Machine-learning estimates, not calculations

NbSe<sub>2</sub> (0001) with a Ti<sub>8</sub>C<sub>5</sub> (01-15) overlayer / ML-r2SCAN+rVV10 / work of interfacial separation 2.01 J/m2
PdSi (011) with a CoS<sub>2</sub> (100) overlayer / ML-r2SCAN+rVV10 / work of interfacial separation 1.23 J/m2
Im-3m V(100) on Fmmm Rb2P3(111) / ML-r2SCAN+rVV10 (remark: this method failed a lab check: work of separation) / work of interfacial separation 2.4 J/m2
FePt (101) with a TiSe<sub>2</sub> (0001) overlayer / ML-r2SCAN+rVV10 / work of interfacial separation 1.03 J/m2
Sb (0001) with a NdCd (110) overlayer / ML-r2SCAN+rVV10 / work of interfacial separation 1.27 J/m2
P4mm BaTiO3(100) on I-4 ZnAl2Se4(001) / ML-r2SCAN+rVV10 / work of interfacial separation 1.5 J/m2
Zr (0001)–TiO<sub>2</sub> (101) (anatase type) interface / ML-r2SCAN+rVV10 (remark: this method failed a lab check: a work of adhesion's change between two substrates) / work of separation (WoS) 2.72 J/m2
P63/mmc AgAlO2(10-10) on I-42d MgSiAs2(101) / ML-r2SCAN+rVV10 / work of interfacial separation 1.06 J/m2
MgGeO<sub>3</sub> (11-1) with a Cu<sub>2</sub>MgSiSe<sub>4</sub> (010) overlayer / ML-r2SCAN+rVV10 / work of interfacial separation 0.69 J/m2
Li<sub>3</sub>N (11-20) with a Bi<sub>2</sub>O<sub>2</sub>Se (101) overlayer / ML-r2SCAN+rVV10 / work of interfacial separation 1.87 J/m2
Ag<sub>2</sub>O<sub>3</sub> (010) with a GeSb<sub>2</sub>Te<sub>4</sub> (0001) overlayer / ML-r2SCAN+rVV10 / work of interfacial separation 1.85 J/m2
CaZrO<sub>3</sub> (100) with a HgF<sub>2</sub> (110) overlayer / ML-r2SCAN+rVV10 / work of interfacial separation 2.32 J/m2
TaS<sub>2</sub> (0001) with a Pt<sub>3</sub>Te<sub>4</sub> (0001) overlayer / ML-r2SCAN+rVV10 / work of interfacial separation 0.45 J/m2
Sr (111)–TiSi-terminated Mn5Si3-type Ti<sub>5</sub>Si<sub>3</sub> (10−11) interface / ML-r2SCAN+rVV10 (remark: this method has passed no lab check, and failed one on pairs that react) / work of separation (WoS) 1.76 J/m2
CaZn<sub>2</sub>P<sub>2</sub> (0001) with a NiSi (001) overlayer / ML-r2SCAN+rVV10 (remark: this method failed a lab check: work of separation) / work of interfacial separation 1.5 J/m2
monoclinic HfO<sub>2</sub> (11-1) with a BaZrO<sub>3</sub> (110) overlayer / ML-r2SCAN+rVV10 / work of interfacial separation 2.1 J/m2
NbIr (101) with an Y<sub>5</sub>Si<sub>3</sub> (10-10) overlayer / ML-r2SCAN+rVV10 / work of interfacial separation 3.42 J/m2
Sr (001)–ζ-Fe2N-type V<sub>2</sub>C (110) interface / ML-r2SCAN+rVV10 (remark: this method has passed no lab check, and failed one on pairs that react) / work of separation (WoS) 2.01 J/m2
BAs (111)B with a FeNi (101) overlayer / ML-r2SCAN+rVV10 (remark: this method failed a lab check: work of separation) / work of interfacial separation 2.85 J/m2
Mg (0001)–C40-type TaSi<sub>2</sub> (11−21) interface / ML-r2SCAN+rVV10 (remark: this method has passed no lab check, and failed one on pairs that react) / work of separation (WoS) 2.04 J/m2
Cd (0001)–berlinite-type GaPO<sub>4</sub> (01−12) interface / ML-r2SCAN+rVV10 (remark: this method failed a lab check: a work of adhesion's change between two substrates) / work of separation (WoS) 0.32 J/m2
PtIn<sub>2</sub> (111) with a VIr<sub>3</sub> (110) overlayer / ML-r2SCAN+rVV10 / work of interfacial separation 3.33 J/m2
W(110) on HfO2(101) (tetragonal zirconia structure) / ML-r2SCAN+rVV10 (remark: this method failed a lab check: a work of adhesion's change between two substrates) / work of separation (WoS) 1.8 J/m2
CdTe (110) with a ZrMo<sub>2</sub> (110) overlayer / ML-r2SCAN+rVV10 (remark: this method failed a lab check: work of separation) / work of interfacial separation 2.1 J/m2